Estimated by a model fitted to DFT

{"compound": "HfO2", "space_group": "P21/c", "system": "interstitial Al atoms in charge state +1, monoclinic", "method": "ML-estimated r2SCAN", "hopping barrier for long-range diffusion [eV]": 2.65}